Learned estimates of DFT results for materials that may not exist

When a-Si–B–N–H (25 at.% Si, 52 at.% B, 10 at.% N and 13 at.% H, ρ = 2.358 g/cm³) is calculated with ML-r²SCAN+rVV10 (remark: a learned potential made the glass), the energy of formation is 0.0 eV/atom.